Surrogate-model predictions for known or invented materials:

At the ML-r2SCAN level, ZnMo6Se8 (space group R-3) shows a speed of sound (transverse waves) of 1.59 km/s.
At the ML-r2SCAN level, CeNbInNi₂Rh₂ (space group P4/mmm, #123) shows a speed of sound (transverse waves) of 2.22 km/s.
At the ML-r2SCAN level, Y₂Ag₃BiO₆ (space group C2/m, #12) shows a speed of sound (transverse waves) of 1.96 km/s.
At the ML-r2SCAN level, CoGa₅ (space group I4/mcm, #140) shows a speed of sound (transverse waves) of 2.42 km/s.
According to ML-r2SCAN, La₁₀Si₈Bi₃ (space group P6̄2m, #189) has a speed of sound (transverse waves) of 2.37 km/s.
According to ML-r2SCAN, Ca₃In₁₄Ga₂ (space group Pmn2₁, #31) has a speed of sound (transverse waves) of 1.26 km/s.
According to ML-r2SCAN, Li2CuO2 (space group Immm) has a speed of sound (transverse waves) of 3.64 km/s.
According to ML-r2SCAN, LaMoH₂ (space group P4/mmm, #123) has a speed of sound (transverse waves) of 2.57 km/s.
According to ML-r2SCAN, Sr₃Zn₂In₃ (space group C2/m, #12) has a speed of sound (transverse waves) of 1.91 km/s.
At the ML-r2SCAN level, RuAu (space group Pm3̄m, #221) shows a speed of sound (transverse waves) of 2.13 km/s.
According to ML-r2SCAN, Y₂RuPd₃Pt₄ (space group Amm2, #38) has a speed of sound (transverse waves) of 2.25 km/s.
According to ML-r2SCAN, LiCa₂Ge₃ (space group Pnnm, #58) has a speed of sound (transverse waves) of 3.13 km/s.
At the ML-r2SCAN level, Nb4Au (space group Fmmm) shows a speed of sound (transverse waves) of 1.99 km/s.
At the ML-r²SCAN+rVV10 level, TlSe2S (space group P-421m) shows a speed of sound (transverse waves) of 1.34 km/s.
According to ML-r2SCAN, MgAg₂Mn₂ (space group C2/m, #12) has a speed of sound (transverse waves) of 2.20 km/s.
At the ML-r2SCAN level, Na2ZrV2Te3S3 (space group P-3m1) shows a speed of sound (transverse waves) of 2.32 km/s.
At the ML-r²SCAN+rVV10 level, Ca7Ge8Te14PtS4 (space group P1) shows a speed of sound (transverse waves) of 1.90 km/s.
At the ML-r2SCAN level, YBiCu₂O₂Se₂ (space group P4mm, #99) shows a speed of sound (transverse waves) of 2.21 km/s.
According to ML-r2SCAN, HfTa3Ga2 (space group Fmm2) has a speed of sound (transverse waves) of 2.93 km/s.
At the ML-r2SCAN level, Mg6Ti7 (space group R-3m) shows a speed of sound (transverse waves) of 3.46 km/s.
According to ML-r2SCAN, ThAgFeRu (space group Cm) has a speed of sound (transverse waves) of 1.74 km/s.
At the ML-r2SCAN level, Ag₂Ga₅Zn (space group I4/mmm, #139) shows a speed of sound (transverse waves) of 1.32 km/s.
According to ML-r2SCAN, La2Mg4AuAg (space group Amm2) has a speed of sound (transverse waves) of 2.10 km/s.
According to ML-r2SCAN, La₂TiSi₂Ge₅ (space group Cmmm, #65) has a speed of sound (transverse waves) of 3.04 km/s.
According to ML-r2SCAN, PdZn₃ (space group I4/mmm, #139) has a speed of sound (transverse waves) of 2.17 km/s.
At the ML-r²SCAN+U level, Ba₃CoO₅ (space group I4/mcm, #140) shows a speed of sound (transverse waves) of 2.53 km/s.
At the ML-r2SCAN level, YAgZn2Si (space group Imm2) shows a speed of sound (transverse waves) of 2.80 km/s.
At the ML-r²SCAN+rVV10 level, La6As3Te2Se (space group C2/m) shows a speed of sound (transverse waves) of 2.47 km/s.
At the ML-r2SCAN level, Ca₂PdO₄ (space group Imma, #74) shows a speed of sound (transverse waves) of 3.03 km/s.
At the ML-r²SCAN+U level, LiAgO₂ (space group C2/m, #12) shows a speed of sound (transverse waves) of 2.39 km/s.
At the ML-r2SCAN level, ordered Mg₀.₅Hg₀.₅CuS₂ (space group I4̄2m, #121) shows a speed of sound (transverse waves) of 1.77 km/s.
According to ML-r2SCAN, Ag₂CF₆ (space group P2₁/c, #14) has a speed of sound (transverse waves) of 0.987 km/s.